Estimates, from a fitted model

# ML-estimated linear thermal expansion coefficient [ppm/K]
Mn<sub>0.99</sub>Nb<sub>0.01</sub> 22
cubic ZrGeF<sub>6</sub> (Pm-3m) 7.2
NaSiNO 9
Mg<sub>4</sub>Au<sub>3</sub> 19
Fe2O2(CO3) 10
orthorhombic V<sub>2</sub>PtO<sub>6</sub> (Pmna) 10
PbGd<sub>3</sub> 14
PrLaS2O 12
PbPd<sub>6</sub>Y<sub>12</sub> 14
Nd2Sm3V3O15 6.3
MnSi<sub>2</sub> (manganese disilicide) 11
Zn<sub>0.54</sub>Cu<sub>0.46</sub>CrFeO<sub>4</sub> 7.7
Al<sub>13</sub>Ce 16
Re<sub>0.55</sub>Fe<sub>0.45</sub> 7.5
Ce8CoAs3 (P63mc) 14
cubic Al<sub>3</sub>Si (Pm-3n) 18
MgPIO<sub>2</sub>F<sub>10</sub> 26
Sc<sub>0.99</sub>La<sub>0.01</sub>P 10
Ag<sub>1.9404</sub>Cu<sub>0.0196</sub>S 21
CeB<sub>6</sub>Ga<sub>0.2</sub> 6.1
Ag<sub>2</sub>FeKF<sub>5</sub> 22
Br<sub>0.95</sub>I<sub>0.05</sub>Cl 45
YZnO3 9
GdB13 5.5
NbTbCa<sub>2</sub>O<sub>6</sub> 10
Cd<sub>0.98</sub>Au<sub>0.02</sub> 30
SmHg 16
Be<sub>2</sub>AsRu 10
NiSiO<sub>3</sub> (nickel metasilicate) 10
Ni<sub>3</sub>TiGe<sub>6</sub>Te<sub>3</sub>O<sub>23</sub> 7.7
NaO7ReZn3 15
Pt<sub>6</sub>Zn<sub>3</sub>Ce<sub>2</sub> 12